These calculated values have been blurred a little, so none is exact.

As for an IrO2(110) (P4_2/mnm) contact on SrO(100) (Fm-3m) (remark: this method failed a lab check: a barrier's change between two metals on one substrate), the electron Schottky barrier with approximate r2SCAN+rVV10 with HSE06 band edges comes out at 3.47 eV.
The approximate PBE0 binding energy E_b (C_N^-1 + V_N^+1 ⇌ (C_N–V_N)^0, positive means attraction) for the vacancy-C pair (V_N–C_N) in Si2N2O (Cmc2_1) (remark: C_N–v_N(0) can rearrange into a lower defect; C_N–v_N can rearrange into a lower defect; v_N can rearrange into a lower defect) is about 1.80 eV.
Turning to a (20-23) GB in Ru (configuration 2) with interstitial S at site 1, the approximate DFT (r2SCAN) GB segregation energy E_seg per defect amounts to -2.6 eV.
With approximate DFT (r2SCAN), the ΔE_seg (bulk Ge → interface) for Zn replacing Ge or Si at the interface between Ge and the Si(110) substrate (incorporated dose: 1.59x10^14 at/cm2) is 0.1 eV.
If approximate r2SCAN+rVV10 with HSE06 band edges is used for an IrO2(100) (P4_2/mnm) contact on AlGa3N4(010) (Cm) [wurtzite (11-20)] (remark: this method failed a lab check: a barrier's change between two metals on one substrate), the resulting electron Schottky barrier is about 1.66 eV.
Checked the approximate hybrid DFT (HSE06) ΔE_seg (bulk Si → interface) for C replacing Ge or Si at the interface between Ge and the Si(111) substrate (incorporated dose: 1.95x10^14 at/cm2) and got about -0.13 eV.
For reference, the approximate DFT (r2SCAN) conduction-band offset (Si0.5Ge0.5 minus Ge) for the Si0.5Ge0.5/Ge(001) interface (remark: the alloy is an ordered stand-in) is about -0.2 eV.
The approximate DFT (r2SCAN) ΔE_seg (bulk Si → interface) for Ga substituting for Ge or Si at the Si/Si0.75Ge0.25(001) interface (incorporated dose: 0.83x10^14 at/cm2) (remark: the alloy is an ordered stand-in) is about -0.07 eV.
The hole Schottky barrier obtained with approximate r2SCAN with HSE06 band edges for CoSi on InAlAs2(001) (remark: this method failed a lab check: a barrier's change between two contacts on one III–V crystal; this method failed a lab check: a barrier's change between two nitrides or other such compounds on Si or Ge) is about 1.26 eV.
This section concerns Cd incorporated on Al or Ga sites at the Al0.25Ga0.75As/GaAs(001) heterojunction interface (incorporated dose: 0.78x10^14 at/cm2), whose interfacial segregation energy relative to bulk GaAs in approximate DFT (r2SCAN) is 0.0 eV.
The approximate hybrid DFT (HSE06) value of the interfacial interstitial energy relative to the main interface site for N replacing Ge or Si at the interface between Ge and the Si(001) substrate (incorporated dose: 1.69x10^14 at/cm2) (remark: another sort of site lies lower) is about -0.28 eV.
Turning to the O-P pair (O_i–P_Si) in α-quartz SiO2, the approximate hybrid DFT (HSE06) binding energy E_b (n-type limit, E_F = E_c, positive means attraction) amounts to about -0.67 eV.
The predicted vacancy formation energy for W-vacancy-assisted migration of W-site Ag in bcc W, using approximate DFT (r2SCAN), is about 3.67 eV.
